compound & symmetry & case & theory & E$_{vac}$ − E$_{VBM}$ [eV] \\
\hline
Sr2La(CO3)3F & P21/m & (001) surface, from the bulk band edges & ML-r2SCAN & 6.0 \\